Surrogate-model predictions

Within ML-predicted r2SCAN, the +2 state of Ni atom at an interstitial site in SiC (3C) is found to have a kinetic barrier to long-range diffusion of 2.77 eV.